Within ML-hybrid DFT (HSE06), glassy 58Al2O3·30Ta2O5·12La2O3 (remark: a learned potential made the glass) is found to have an estimated Eg (with band tails) of 5.1 eV.